FeGe/diamond (111); ML-r2SCAN with HSE06 band edges (remark: this method failed a lab check); Φ_Bn 4.1 eV
YRh2/CdTe (001); ML-r2SCAN with HSE06 band edges (remark: this method failed a lab check); Φ_Bn 0.2 eV
CoAl/AlN (0001); ML-r2SCAN with HSE06 band edges (remark: this method failed a lab check); Φ_Bn 2.6 eV
Pb/N-terminated diamond (110); ML-r2SCAN with HSE06 band edges (remark: this method failed a lab check); Φ_Bn 2.2 eV
VNi3 on InP(001); ML-r2SCAN with HSE06 band edges (remark: this method failed a lab check); Φ_Bn 0.4 eV
LaIr5/BeTe (110); ML-r2SCAN with HSE06 band edges (remark: this method failed a lab check); Φ_Bn 1.6 eV
PdTe/SiGe (110); ML-r2SCAN with HSE06 band edges (remark: this method failed a lab check); Φ_Bn 0.8 eV
Nb3Ga2 on AlSb(001); ML-r2SCAN with HSE06 band edges (remark: this method failed a lab check); Φ_Bn 1.0 eV
ZrB12/GaAs (001); ML-r2SCAN with HSE06 band edges (remark: this method failed a lab check); Φ_Bn 0.5 eV
ScCu/AlN (10-10); ML-r2SCAN with HSE06 band edges (remark: this method failed a lab check); Φ_Bn 2.5 eV
La4Rh3 on 6H-SiC(0001); ML-r2SCAN with HSE06 band edges (remark: this method failed a lab check); Φ_Bn 0.9 eV
VNi3/O-terminated diamond (001); ML-r2SCAN with HSE06 band edges (remark: this method failed a lab check); Φ_Bn 3.1 eV